These calculated values have been blurred a little, so none is exact

formula, symmetry, system, theory, remark, result
α-quartz SiO2, P3221, S_O-Ge_Si complex, approximate HSE06, -, complex binding energy for neutral defects (positive = bound) 1.06 eV
GaAs, -, B_Ga-B_Ga complex, approximate HSE06, -, complex binding energy for Fermi energy at the valence band edge (positive = bound) -0.01 eV
monoclinic HfO2, P21/c, Sn_Hf-Nb_Hf complex, approximate HSE06, -, complex binding energy for Nb_Hf (q = +1) + Sn_Hf (q = 0) → (Nb_Hf–Sn_Hf) (q = +1) (positive = bound) 0.22 eV
monoclinic ZrO2, P21/c, F on O's site next to Si on Zr's site, approximate HSE06, -, complex binding energy for Fermi level at the host's own trapped hole's level (positive = bound) 0.02 eV
InGaZnO4, P2/m, "F_i-Sn_Ga complex, atomically ordered alloy", approximate HSE06, F_i can rearrange into a lower defect, complex binding energy for Sn_Ga (q = +1) + F_i (q = 0) → (Sn_Ga–F_i) (q = +1) (positive = bound) 0.79 eV
bixbyite Y2O3, -, O_i-F_O complex, approximate HSE06, the host may rearrange around F_O–O_i(+1), complex binding energy for F_O (q = +1) + O_i (q = 0) → (F_O–O_i) (q = +1) (positive = bound) -0.18 eV
zinc-blende Si0.5Ge0.5, -, "Sb_Si-P_Ge complex, atomically ordered alloy", approximate HSE06, P_Ge–Sb_Si(+2) can rearrange into a lower defect, complex binding energy for Fermi energy at mid-gap (positive = bound) -0.36 eV
Si, -, Si_i-Sn_Si complex, approximate HSE06, -, complex binding energy for Sn_Si (q = 0) + Si_i (q = -1) → (Sn_Si–Si_i) (q = -1) (positive = bound) 0.11 eV
4H-SiC, -, Ga_Si-Cl_C complex, approximate HSE06, -, complex binding energy for neutral defects (positive = bound) 3.34 eV
zircon-type ZrSiO4, -, P_Si-F_O complex, approximate HSE06, the host may rearrange around F_O(-1), complex binding energy for F_O (q = -1) + P_Si (q = +1) → (F_O–P_Si) (q = 0) (positive = bound) 2.2 eV
corundum (Al2O3), -, H_i-V_O complex, approximate HSE06, -, complex binding energy for V_O (q = -2) + H_i (q = -1) → (V_O–H_i) (q = -3) (positive = bound) 0.92 eV
beta-Ga2O3, C2/m, V_O-C_O complex, approximate HSE06, the host may rearrange around C_O–v_O(+4); the host may rearrange around C_O(+2), complex binding energy for C_O (q = +2) + V_O (q = +2) → (C_O–V_O) (q = +4) (positive = bound) -1.17 eV
hexagonal La2O3, P-3m1, V_La-F_O complex, approximate HSE06, the host may rearrange around F_O–v_La(0); F_O–v_La can rearrange into a lower defect; the host may rearrange around v_La(-1), complex binding energy for F_O (q = +1) + V_La (q = -1) → (F_O–V_La) (q = 0) (positive = bound) 0.63 eV
ordered Hf0.5Zr0.5O2, Pc, "O_i-Ta_Hf complex, atomically ordered alloy", approximate HSE06, the host may rearrange around Ta_Hf–O_i(-4); some electrons of Ta_Hf–O_i(-4) may be the host's own, complex binding energy for Ta_Hf (q = -2) + O_i (q = -2) → (Ta_Hf–O_i) (q = -4) (positive = bound) 0.09 eV
C, Fd-3m, B on C's site next to B on C's site, approximate HSE06, -, complex binding energy for Fermi energy at the valence band edge (positive = bound) 1.73 eV
MgO, -, Sc_Mg-Na_Mg complex, approximate HSE06, -, complex binding energy for Na_Mg (q = -1) + Sc_Mg (q = +1) → (Na_Mg–Sc_Mg) (q = 0) (positive = bound) 0.32 eV
BN, F-43m, V_B-Be_B complex, approximate HSE06, Be_B–v_B can rearrange into a lower defect, complex binding energy for Be_B (q = -1) + V_B (q = 0) → (Be_B–V_B) (q = -1) (positive = bound) 0.07 eV
alpha-quartz GeO2, -, N_O-F_O complex, approximate HSE06, the host may rearrange around F_O–N_O(+3); F_O–N_O(+3) may not be converged; the host may rearrange around N_O(+2), complex binding energy for F_O (q = +1) + N_O (q = +2) → (F_O–N_O) (q = +3) (positive = bound) -0.52 eV
bixbyite In2O3, -, F_i-N_O complex, approximate HSE06, N_O–F_i(+1) can rearrange into a lower defect; the host may rearrange around N_O–F_i(+1); N_O–F_i can rearrange into a lower defect; F_i can rearrange into a lower defect, complex binding energy for Fermi energy at mid-gap (positive = bound) 1.43 eV
beta-Si3N4, P63/m, C on Si's site next to Ti on Si's site, approximate HSE06, -, complex binding energy for C_Si (q = -1) + Ti_Si (q = -1) → (C_Si–Ti_Si) (q = -2) (positive = bound) 1.31 eV
GaP, -, H_i-Si_Ga complex, approximate HSE06, -, complex binding energy for Si_Ga (q = +1) + H_i (q = +1) → (Si_Ga–H_i) (q = +2) (positive = bound) -0.54 eV
CuAu-type In0.5Ga0.5As, -, "Te_As-Sn_In complex, atomically ordered alloy", approximate HSE06, -, complex binding energy for Fermi energy at the valence band edge (positive = bound) -0.62 eV
rhombohedral perovskite LaAlO3, -, V_Al-Ca_La complex, approximate HSE06, the host may rearrange around Ca_La–v_Al(+1); a lower state of Ca_La–v_Al(+1) may be missing; the host may rearrange around v_Al(+2); a lower state of v_Al(+2) may be missing, complex binding energy for Fermi energy at the valence band edge (positive = bound) 0.81 eV
GaN, -, Zn_Ga-Al_Ga complex, approximate HSE06, -, complex binding energy for Al_Ga (q = 0) + Zn_Ga (q = 0) → (Al_Ga–Zn_Ga) (q = 0) (positive = bound) -0.51 eV
InP, -, O_P-C_P complex, approximate HSE06, -, complex binding energy for C_P (q = -1) + O_P (q = +1) → (C_P–O_P) (q = 0) (positive = bound) 0.48 eV
AlN, -, V_N-Li_Al complex, approximate HSE06, -, complex binding energy for Li_Al (q = 0) + V_N (q = +1) → (Li_Al–V_N) (q = +1) (positive = bound) 3.21 eV
ZnO, -, N_O-Li_Zn complex, approximate HSE06, the host may rearrange around Li_Zn–N_O(+2); Li_Zn probably holds its hole too weakly here; the host may rearrange around N_O(+3), complex binding energy for Li_Zn (q = -1) + N_O (q = +3) → (Li_Zn–N_O) (q = +2) (positive = bound) 2.56 eV
HfSiO4, I41/amd, V_O-Al_Si complex, approximate HSE06, -, complex binding energy for Al_Si (q = -1) + V_O (q = +1) → (Al_Si–V_O) (q = 0) (positive = bound) 0.33 eV
c-BAs, -, V_B-Be_B complex, approximate HSE06, -, complex binding energy for Be_B (q = -1) + V_B (q = 0) + h⁺ → (Be_B–V_B) (q = 0) (positive = bound) 0.87 eV